ML estimates for known or invented materials.

At the ML-DFT (r2SCAN) level, GaCuO3(2 0 -1) surface in C2/m, No. 12 (from the bulk band edges) shows an ionization potential of 7.22 eV.